Estimates for ideal, clean interfaces

Task: estimate the ML-estimated r²SCAN+rVV10 result for ThO2 (111) with a cubic ZrO2 (111) overlayer.
Answer: work of separation 1.1 J/m²

Q: What does ML-estimated r²SCAN+rVV10 give for MgB9N (0001) with a MoSe2 (0001) overlayer?
A: The work of separation is 0.4 J/m².

Task: estimate the ML-estimated r²SCAN+rVV10 result for P63/mmc Co(10-10) on P4/mmm CoPt(001).
Answer: work of separation 4.4 J/m²

Task: estimate the ML-estimated r²SCAN+rVV10 result for R-3m Bi(0001) on Pnma SnSe(100) (remark: this method failed a lab check: work of separation).
Answer: work of separation 0.4 J/m²